Estimates, from a fitted model

Here, FeHg6 (space group Fm-3m, no. 225) has an ML-estimated C_11 of 58 GPa.
The ML-estimated elastic constant c11 shown by Co5Si2 is 253 GPa.